Estimated by a model fitted to DFT

When B1 NdTe(100) on cubic CoSi(100) is calculated with ML-r2SCAN+rVV10, the interfacial work of separation is 2.22 J m⁻².

We ran ML-r2SCAN+rVV10 on face-centered cubic Al(110) on tetragonal AlInAs<sub>2</sub>(100) [zincblende (110)] (remark: this method failed a lab check: work of separation) and found that its interfacial work of separation is 1.11 J m⁻².

We ran ML-r2SCAN+rVV10 on face-centered cubic Au(110) on cubic ZnGa<sub>2</sub>O<sub>4</sub>(100) (remark: this method failed a lab check: work of separation) and found that its interfacial work of separation is 1.08 J m⁻².

We ran ML-r2SCAN+rVV10 on tetragonal LaOCl(001) on rhombohedral RbLaSe<sub>2</sub>(10-14) and found that its interfacial work of separation is 0.31 J m⁻².

When C2/c MgGeO3(110) on Pnma SrIn2O4(101) is calculated with ML-r2SCAN+rVV10, the interfacial work of separation is 0.89 J m⁻².

We ran ML-r2SCAN+rVV10 on the CuAu(101)/TaN-terminated TaN(11−21) (ε-TaN structure) interface (remark: this method has passed no lab check, and failed one on pairs that react) and found that its interfacial work of separation is 2.55 J m⁻².

We ran ML-r2SCAN+rVV10 on cubic HfW<sub>2</sub>(111) on cubic CoSi(111) and found that its interfacial work of separation is 5.03 J m⁻².

When cubic CsF(100) on trigonal TiS<sub>2</sub>(0001) is calculated with ML-r2SCAN+rVV10, the interfacial work of separation is 0.29 J m⁻².